Estimated by a model fitted to DFT

bcc sodium(110) on a δ-NbN(100) substrate; ML-r²SCAN+rVV10; work of separation per unit area 0.67 J/m²
orthorhombic Bi2GeO5(110) on an orthorhombic AlInN2(010) [wurtzite (10-10)] substrate; ML-r²SCAN+rVV10; work of separation per unit area 1.94 J/m²
trigonal dititanium oxide (10-10) on an orthorhombic Pd2B(010) substrate; ML-r²SCAN+rVV10; work of separation per unit area 4.27 J/m²
hexagonal molybdenum ditelluride (0001) on an orthorhombic palladium tetrafluoride (010) substrate; ML-r²SCAN+rVV10; work of separation per unit area 1.04 J/m²
orthorhombic thallium iodide (010) on a trigonal strontium metaantimonate (11-20) substrate; ML-r²SCAN+rVV10; work of separation per unit area 0.54 J/m²
tetragonal titanium trialuminide (001) on a B2 HoMg(110) substrate; ML-r²SCAN+rVV10; work of separation per unit area 2.59 J/m²
cubic iron(111) on a cubic lanthanum dihydride (111) substrate; ML-r²SCAN+rVV10; work of separation per unit area 2.89 J/m²
tetragonal Ir3Si(001) on a cubic praseodymium nitride (100) substrate; ML-r²SCAN+rVV10 (remark: this method failed a lab check: work of separation); work of separation per unit area 2.96 J/m²